an ML model of the study of a defect (r2SCAN, against HSE06's band edges, with one trapped carrier's self-interaction removed) predicts that a copper interstitial defect (Cu_i) in monoclinic Ba2O4Ti (space group P2_1/c) (remark: further charges may be stable) has a defect formation energy at mid-gap under the most favorable growth conditions of 1.82 eV.
ML-r2SCAN meta-GGA predicts that a (010)-oriented surface of orthorhombic CsIn3Mg3Na2Pb3Se12 (space group I222) has an ionization potential of 5.78 eV.
ML-r2SCAN+rVV10 with HSE06 band edges predicts that a Mo(110)/TiO2-terminated cubic perovskite-type BaTiO3(001) stack has a Schottky barrier Φ_n of -0.02 eV.
ML-r2SCAN and r2SCAN+rVV10 predicts that MgHgSeTe (space group R3m) has a static k value of 13.3.
ML-r2SCAN meta-GGA gives a (31-1)-oriented surface of monoclinic Ba4PPd (space group C2/m) a meta-GGA (r2SCAN) adsorption energy for *S of -2.85 eV.
ML-r2SCAN meta-GGA gives amorphous Si59La34Mg7 oxide (remark: a learned potential made the glass) an energy of formation of -3.22 eV per atom.
ML-r2SCAN meta-GGA predicts that tetragonal Ba3Cu3F3O2S (space group I4mm) has a static k value of 16.4.
ML-r2SCAN+rVV10 predicts that AlP(110)/Mg2Si(110) (remark: this method failed a lab check) has a work of separation per unit area of 1.26 J m⁻².
ML-r2SCAN+rVV10 with HSE06 band edges predicts that monolayer GaSe on Ta2Se (remark: this method failed a lab check) has a Schottky barrier Φ_n of 0.50 eV.
ML-r2SCAN meta-GGA predicts that orthorhombic EuY (space group Pmmn) has a bulk modulus B_0 of 25.2 GPa.
ML-r2SCAN with hybrid band edges gives a-Si0.9Al0.1O1.95 on 1L-WS2 (remark: a learned potential made the glass; this method failed a lab check) a conduction-edge offset (barrier for electrons) of 2.71 eV.
ML-r2SCAN meta-GGA predicts that the (001) surface of GdIn2Si2 (space group I4/mmm) has an E_surf of 0.55 J m⁻².
ML-r2SCAN+rVV10 predicts that C26H10F2N4Te2 (space group P-1) has an effective mass (holes) of 2.41 m0.
ML-r2SCAN meta-GGA gives cubic InIrMnRh (space group F-43m) an estimated bandgap energy of 0.00 eV.
ML-DFT (PBEsol) predicts that cubic C3CaIn3Y2 (space group Pm-3m) has a bulk modulus B_0 of 89 GPa.
ML-r2SCAN+rVV10 with HSE06 band edges gives ZrH2(101) deposited on RbF(100) (remark: this method failed a lab check) a Schottky barrier Φ_n of 0.88 eV.
ML-r2SCAN with HSE06's shift gives amorphous Mo52Si48 oxynitride with 83% N (remark: a learned potential made the glass; this method failed a lab check) an estimated Tauc gap of 2.91 eV.
ML-r2SCAN+rVV10 with HSE06 band edges gives a CuPd(110)/fluorite-type BaF2(110) stack a Schottky barrier Φ_n of 4.18 eV.
ML-r2SCAN+rVV10 with HSE06 band edges predicts that Fm-3m VN(100) on C2/c Y2SiO5(20-1), fit 3 (remark: this method failed a lab check) has a Schottky barrier Φ_n of 2.34 eV.
ML-r2SCAN meta-GGA predicts that a neutral nitrogen vacancy defect (Va_N) in monoclinic MnN4VZn3 (space group C2) (nitrogen-rich environment) has a ΔE_f of 1.69 eV.
ML-r2SCAN with HSE06's shift gives amorphous Si80Co11Ti9 oxynitride with 77% N (remark: a learned potential made the glass; this method failed a lab check) an estimated Tauc gap of 3.42 eV.
ML-HSE06 with spin-orbit coupling where it matters, averaged at 300 K, over all directions predicts that Na2Y2PaS6 (space group C2/m) has a HSE06 mean hole effective mass m_h* of 30.8 m0.
ML-r2SCAN meta-GGA predicts that a (01-1)-oriented surface of triclinic AuO8Se2Sm (space group P-1) has an E_surf of 0.33 J m⁻².
ML-r2SCAN+rVV10 gives triclinic C40H24Nb6O8Zn2 (space group P-1) an estimated bandgap energy of 0.73 eV.